Machine-learning estimates, not calculations

m-HfO2, interstitial nitrogen atom next to a lithium-for-hafnium substitution | estimated DFT-HSE06 (remark: shallow levels aren't counted) | (0/2+) thermodynamic transition level below the conduction band edge 4.53 eV
2H-WSe2, calcium-for-tungsten substitution next to a carbon-for-selenium substitution | ML-predicted DFT-HSE06 (remark: shallow levels aren't counted) | (2−/−) thermodynamic transition level below the conduction band edge 0.59 eV
low quartz (SiO2), zinc-for-silicon substitution next to a tellurium-for-oxygen substitution | ML-DFT-HSE06 (remark: shallow levels aren't counted) | (2+/3+) thermodynamic transition level below the conduction band edge 7.22 eV
ZB GaAs, silicon-for-arsenic substitution next to a fluorine-for-arsenic substitution | ML-estimated DFT-HSE06 (remark: shallow levels aren't counted) | (−/+) thermodynamic transition level below the conduction band edge 0.39 eV
rhombohedral LaAlO3 (space group R-3c), Na on La's site next to a vacancy of Al | estimated DFT-HSE06 (remark: shallow levels aren't counted) | (5−/3−) thermodynamic transition level below the conduction band edge 3.79 eV